1. Si(100)/Pd5B2 interface: ML-r²SCAN with HSE06 band edges (remark: this method failed a lab check) ΦBn 0.59 eV